Rough figures, taken from calculations and perturbed at random

| formula | symmetry | case | method | remark | result |
|---|---|---|---|---|---|
| bulk 2H-WS2 | - | N_S-V_W pair | approximate HSE06 | - | binding energy (positive if they attract) (between neutral defects) 0.01 eV |
| HfZrO4 | Pc | Y_Hf substitutional defect adjacent to the Y_Hf substitutional defect, an ordered alloy | approximate HSE06 | the host may rearrange around Y_Hf–Y_Hf(+2); the host may rearrange around Y_Hf–Y_Hf(+1) | transition level above valence band (+2/+1) 0.73 eV |